Calculated results with some random noise added

formula	symmetry	system	functional	remark	result
α-Al2O3	R-3c	La on Al's site next to interstitial O	approximate HSE06 hybrid DFT	-	transition level above valence band (+1/0) 1.79 eV
beta-Ga2O3	C2/m	F on O's site next to Sn on Ga's site	approximate HSE06 hybrid DFT	-	transition level above valence band (+2/0) 3.48 eV
monoclinic ZrO2	P2_1/c, no. 14	Nb_Zr-V_O	approximate HSE06 hybrid DFT	-	transition level above valence band (-2/-3) 5.09 eV
β-Si3N4	P63/m	vacancy of Si next to interstitial O	approximate HSE06 hybrid DFT	v_Si–O_i(-4) may not be converged; the host may rearrange around v_Si–O_i(-5); v_Si–O_i(-5) may not be converged; v_Si–O_i can rearrange into a lower defect	transition level above valence band (-4/-5) 4.36 eV
HfO2	Pca2_1, no. 29	Ti_Hf-Zr_Hf	approximate HSE06 hybrid DFT	-	transition level above valence band (+2/+1) 0.43 eV
4H-SiC	P6_3mc, no. 186	O_i-O_i	approximate HSE06 hybrid DFT	O_i–O_i(+2) can rearrange into a lower defect	transition level above valence band (+2/0) 0.62 eV
B4 ZnO	-	S_O-S_O	approximate HSE06 hybrid DFT	-	transition level above valence band (+2/0) 0.81 eV
ordered Hf0.5Zr0.5O2	Pc, no. 7	N_O-Ta_Hf, compositionally ordered alloy	approximate HSE06 hybrid DFT	some electrons of N_O–Ta_Hf(-4) may be the host's own	transition level above valence band (-2/-4) 5.53 eV
zinc-blende GaAs	F-43m	Te on As's site next to a vacancy of Ga	approximate HSE06 hybrid DFT	-	transition level above valence band (-1/-2) 0.47 eV
wurtzite GaN	-	C_Ga-Ge_Ga	approximate HSE06 hybrid DFT	at or just beyond a band edge in HSE06	transition level above valence band (+1/0) 3.48 eV
Si2N2O	Cmc2_1, no. 36	V_O-V_Si	approximate HSE06 hybrid DFT	v_O–v_Si(-3) may not be converged	transition level above valence band (-2/-3) 3.87 eV
zinc blende Si0.5Ge0.5	-	V_Ge-H_i, compositionally ordered alloy	approximate HSE06 hybrid DFT	v_Ge–H_i(-2) can rearrange into a lower defect; v_Ge–H_i(-3) can rearrange into a lower defect; at or just beyond a band edge in HSE06	transition level above valence band (-2/-3) 1.43 eV